Machine-learning estimates, not calculations

According to ML-predicted r2SCAN, vacancy-mediated Al_Zr (V_Zr partner) in charge state -5 in ZrO2 (tetragonal) has a long-range migration barrier of 2.67 eV.

According to ML-estimated HSE06, S substituting for Ge next to a Cr atom at an interstitial site in diamond-cubic Ge in Fd-3m has a binding energy (positive if they attract) (S_Ge(+1) + Cr_i(+1) → S_Ge–Cr_i(+2)) of 0.95 eV.

At the ML-predicted r2SCAN level, Cr(Ti) diffusing via V(Ti) in TiC (rock-salt) shows a hopping barrier for long-range diffusion of 5.33 eV.

At the ML-predicted HSE06 level, a single B atom replacing Ga and the Ag-on-Ga substitution side by side in zinc-blende GaP (remark: shallow levels aren't counted) shows a distance of the -1/-2 level below the conduction band of 1.33 eV.

According to ML-estimated HSE06, Fe at a Sc site paired with N at an O site in cubic Sc2O3 in Ia-3 has a binding energy, neutral complex from neutral partners of 0.74 eV.

At the ML-HSE06 level, a complex of substitutional germanium on the gallium sublattice and substitutional niobium on the gallium sublattice in beta-Ga2O3 in C2/m shows a binding energy with pair and constituents neutral of 0.03 eV.

According to ML-estimated HSE06, a complex of F substituting for O and a Fe_Al substitution in alpha-Al2O3 in R-3c (remark: shallow levels aren't counted) has a transition level for -1/-2 relative to the VBM of 7.58 eV.

According to ML-estimated r2SCAN, the Br_O-V_O pair [+3] in GeO2 (rutile) has a long-range migration barrier of 2.51 eV.

According to ML-estimated HSE06, the Ag_In-F_O complex in InGaZnO4 in P2/m (an ordered alloy) (remark: shallow levels aren't counted) has a ε(+1/0) − E_V of 0.37 eV.

According to ML-HSE06, Sc occupying one W site directly beside P at a site normally held by Se in bulk 2H-WSe2 has a reaction energy gain for P_Se(-1) + Sc_W(0) → P_Se–Sc_W(-1) of 0.27 eV.

According to estimated HSE06, the Te_N-Ni_i complex in wurtzite AlN has a binding energy (positive if they attract) (Te_N(+1) + Ni_i(0) → Te_N–Ni_i(+1)) of 0.47 eV.

At the ML-predicted HSE06 level, Na on Si's site next to Sr on Si's site in zircon-type HfSiO4 shows a complex binding energy, Na_Si(-2) + Sr_Si(-2) → Na_Si–Sr_Si(-4) of -0.28 eV.

At the ML-estimated HSE06 level, Ni at a Ti site beside Ag substituting for Ti in rutile TiO2 shows a binding energy (positive if they attract) (between neutral defects) of 0.46 eV.

According to estimated r2SCAN, Cd(i)(0) in InP in F-43m (zinc-blende) has a migration barrier of 0.84 eV.

At the surrogate HSE06 level, a complex of Ca on the Ga sublattice and Co at an interstitial site at nearest-neighbour separation in wurtzite GaN (remark: shallow levels aren't counted) shows a +2/+1 ionization level above the VBM of 0.52 eV.

At the ML-predicted r2SCAN level, the Pd interstitial [0] in ZnTe (zinc-blende) shows a migration enthalpy of 0.42 eV.

At the ML-predicted HSE06 level, B on Ce's site next to La on Ce's site in ceria (CeO2) in Fm-3m shows an energy gain upon B_Ce(-1) + La_Ce(-1) → B_Ce–La_Ce(-2) of 0.37 eV.

At the estimated HSE06 level, a nearest-neighbor pair of S at a Si site and a B atom occupying a Ge site in zinc-blende SiGe in F-43m (an ordered alloy) (remark: shallow levels aren't counted) shows a 0/-1 level relative to the VBM of 0.97 eV.

According to ML-predicted HSE06, the nearest-neighbour configuration of the Pd_Si substitutional defect and an extra Na atom between lattice sites in silicon has a binding energy (attraction positive) for Pd_Si(-1) + Na_i(+1) + e⁻ → Pd_Si–Na_i(-1) of 0.78 eV.

At the ML-estimated HSE06 level, O substituting for N with the O vacancy as its nearest neighbour in sinoite (Si2N2O) shows a binding energy (positive if they attract) (O_N(-1) + v_O(-1) → O_N–v_O(-2)) of 0.57 eV.

At the surrogate HSE06 level, Li on Hf's site next to Nb on Hf's site in monoclinic HfO2 (remark: shallow levels aren't counted) shows a transition level below conduction band (-3/-4) of 0.4 eV.

At the surrogate HSE06 level, Cd on Si's site next to La on Si's site in β-Si3N4 shows a charge-conserving binding energy for Cd_Si(-1) + La_Si(-1) → Cd_Si–La_Si(-2) of 0.11 eV.

According to estimated HSE06, a nearest-neighbor pair of a Mn interstitial and a Ge_In substitution in bixbyite In2O3 in Ia-3 has a binding energy associated with Ge_In(+1) + Mn_i(+3) → Ge_In–Mn_i(+4) of -0.64 eV.

At the estimated r2SCAN level, Li migration by the vacancy mechanism in SiC in F-43m (3C, on Si's site, paired with a vacancy of Si, charge -1) shows a migration barrier of 3.85 eV.